Rough figures, taken from calculations and perturbed at random.

In this work, the hole barrier for a ZrNi contact on c-BN (001) (remark: this method failed its lab check) at the approximate r2SCAN with HSE06 band edges level is 2.1 eV.
For the hole barrier of 4H-SiC with an a-Ti0.7Ta0.3O1.56N0.39 overlayer (remark: a learned potential made the glass), approximate r2SCAN with hybrid band edges yields 0.85 eV.
Estimated hole barrier for crystalline V3TaN4 in contact with a-ZrO2 (remark: a learned potential made the glass; doubtful) (approximate r2SCAN with HSE06 band edges): 4.15 eV.
Evaluating the hole barrier for an Y3Si5 contact on Si (111), with Hf segregated at the interface (remark: this method failed its lab check) with approximate r2SCAN with HSE06 band edges gives 1.60 eV.
With approximate r2SCAN with HSE06 band edges, the hole barrier for a HfMo2 contact on Si (100) (remark: this method failed its lab check) is 0.8 eV.
If approximate r2SCAN with HSE06 band edges is used for PtRh in contact with a-ZrO2 (remark: a learned potential made the glass; doubtful), the resulting hole barrier is about 2.11 eV.
The approximate r2SCAN+rVV10 with HSE06 band edges data give the hole barrier for P-6m2 WN(0001) on Pnma NaMgF3(001) (remark: this method failed a lab check: a barrier's change between two metals on one substrate) as about 6.7 eV.
At the approximate r2SCAN with HSE06 band edges level, the hole barrier for an YGa contact on AlGaAs2 (110) (remark: this method failed its lab check) is 1.17 eV.
Checked the approximate r2SCAN with HSE06 band edges hole barrier for AlSr in contact with a-HfO2 (remark: a learned potential made the glass; doubtful) and got 4.71 eV.
In the case of a ZrAl3 contact on InGaP2 (110) (remark: this method failed its lab check), the hole barrier from approximate r2SCAN with HSE06 band edges is about 0.67 eV.
According to approximate r2SCAN with HSE06 band edges, the hole barrier for a Rh2Si contact on ZnTe (001) (remark: this method failed a lab check: a barrier's change between two contacts on one III–V crystal; this method failed a lab check: a barrier's change between two nitrides or other such compounds on Si or Ge) equals 0.65 eV.
Our approximate r2SCAN with HSE06 band edges estimate of the hole barrier for an YCu5 contact on 4H-SiC (000-1) (remark: this method failed its lab check) is about 1.54 eV.
The hole barrier that approximate r2SCAN with HSE06 band edges assigns to largely disordered Pb in contact with a-Al2O3, interfacial oxygen 7 nm⁻² (remark: a learned potential made the glass; doubtful) is about 2.93 eV.
For Pnma Ni2Si(100) on I-42d CuInS2(101) (remark: this method failed a lab check: a barrier's change between two metals on one substrate), approximate r2SCAN+rVV10 with HSE06 band edges gives the hole barrier as about 0.60 eV.
With the approximate r2SCAN+rVV10 with HSE06 band edges functional, the hole barrier for monazite NdPO4 (010) contacted by cubic ZrN (100) (remark: this method failed a lab check: a barrier's change between two metals on one substrate; 4f levels left out) works out to 5.4 eV.
Within the approximate r2SCAN+rVV10 with HSE06 band edges approximation, the hole barrier for cubic MnSe (100) contacted by cubic CoSi2 (110) (remark: this method failed a lab check: a barrier's change between two metals on one substrate) takes the value about 0.56 eV.
